Approximate values from a learned model:

With ML-r²SCAN+U, we obtain for Ge2SiO5 [Fddd] (at 300 K) a lattice thermal conductivity (k_L) of 5.1 W/m·K.
With ML-r²SCAN, we obtain for BaGe7P12 [R-3] (T = 300 K) a lattice thermal conductivity (k_L) of 3.21 W/m·K.
Calculations on Ag3Pb2Pt3P6 [I-43m] (at 300 K) with ML-r²SCAN yield a lattice thermal conductivity (k_L) of 1.36 W/m·K.
With ML-r²SCAN, we obtain for CaGe7As12 [R-3] (T = 300 K) a lattice thermal conductivity (k_L) of 0.88 W/m·K.
With ML-r²SCAN, we obtain for potassium cadmium tin sulfide (K2CdSnS4) [Pmn21] (T = 300 K) a lattice thermal conductivity (k_L) of 1.01 W/m·K.
Calculations on Na5YAlBiO8 [R-3m] (at 300 K) with ML-r²SCAN yield a lattice thermal conductivity (k_L) of 3.9 W/m·K.
With ML-r²SCAN, we obtain for Sr2In2O5 [C2/m] (at 300 K) a lattice thermal conductivity (k_L) of 5.4 W/m·K.
Calculations on ZnCu2GeS4 [I-4] (T = 300 K) with ML-r²SCAN yield a lattice thermal conductivity (k_L) of 8.5 W/m·K.
Calculations on indium palladium tantalum oxide (In7PdTaO8) [F-43m] (T = 300 K) with ML-r²SCAN yield a lattice thermal conductivity (k_L) of 3.40 W/m·K.
Calculations on InVO5P [P-1] (T = 300 K) with ML-r²SCAN+U yield a lattice thermal conductivity (k_L) of 5.9 W/m·K.
Calculations on SbTeI [Pnma] (at 300 K) with ML-r²SCAN+rVV10 yield a lattice thermal conductivity (k_L) of 1.13 W/m·K.
With ML-r²SCAN+rVV10, we obtain for ZrYAsS5 [P212121] (T = 300 K) a lattice thermal conductivity (k_L) of 1.33 W/m·K.